# Properties predicted by machine learning for materials that may not exist

ML-r²SCAN with HSE06 band edges run on monoclinic Cs2SiSe3 (C2/m, monoclinic), Cl_Se center (remark: further charges may be stable) finished: transition level above valence band (+1/0) = 1.9 eV